amorphous SiO2/HfO2 with an oxide layer of 75% Gd and 25% Eu
functional: ML-r²SCAN
remark: a learned potential made the glass; this method failed a lab check; the HfO2 is largely crystalline
Vt shift: -0.45 V

amorphous SiO2/HfO2 gate stack with 3.6×10¹⁴ cations/cm² in its 50% Dy–50% Ra oxide dipole layer
functional: ML-r²SCAN
remark: a learned potential made the glass; this method failed a lab check; the HfO2 is largely crystalline
Vt shift: -0.77 V

(Nb,B)Ox-inserted amorphous SiO2/HfO2 (inserted cations: 75% Nb, 25% B)
functional: ML-r²SCAN
remark: a learned potential made the glass; this method failed a lab check; the HfO2 is largely crystalline
Vt shift: -0.22 V

(Yb,Rb)Ox-inserted amorphous SiO2/HfO2 (inserted cations: 75% Yb, 25% Rb)
functional: ML-r²SCAN
remark: a learned potential made the glass; this method failed a lab check; the HfO2 is largely crystalline
Vt shift: -0.76 V

amorphous SiO2/HfO2 with an oxide layer of 50% Ag and 50% Bi
functional: ML-r²SCAN
remark: a learned potential made the glass; this method failed a lab check; the HfO2 is largely crystalline
Vt shift: -0.88 V

(W,Dy)Ox-inserted amorphous SiO2/HfO2 (inserted cations: 75% W, 25% Dy)
functional: ML-r²SCAN
remark: a learned potential made the glass; this method failed a lab check; the HfO2 is largely crystalline
Vt shift: -0.20 V

(Mg,Pm)Ox-inserted amorphous SiO2/HfO2 (inserted cations: 50% Mg, 50% Pm)
functional: ML-r²SCAN
remark: a learned potential made the glass; this method failed a lab check; the HfO2 is largely crystalline
Vt shift: -0.46 V

amorphous SiO2/HfO2 with an oxide layer of 75% Mo and 25% B
functional: ML-r²SCAN
remark: a learned potential made the glass; this method failed a lab check; the HfO2 is largely crystalline
Vt shift: -0.23 V